# Predictions of a model fitted to DFT for materials that may not exist (not first-principles results)

According to ML-r2SCAN+D4, Al2Sb2Se3 (R-3m) has a bulk modulus of 25 GPa.
According to ML-PBE0, NaReO4 (R3) has a ΔEf of -1.8 eV atom⁻¹.